Machine-learning estimates, not calculations

ML-predicted r2SCAN+rVV10 run on cubic ScSb (100)/cubic KCl (100) interface (remark: this method failed a lab check: work of separation) finished: W_sep = 0.2 J/m2